Formula	Symmetry	System	Method	Result
rhombohedral SrMn(CO₃)₂	No. 148	(0001) surface plane, from the bulk band edges	ML-HSE06 hybrid DFT	ionization potential 5.41 eV
Sr9Ca3Mo4N16	P21	-	ML-HSE06 hybrid DFT	estimated band gap 3.10 eV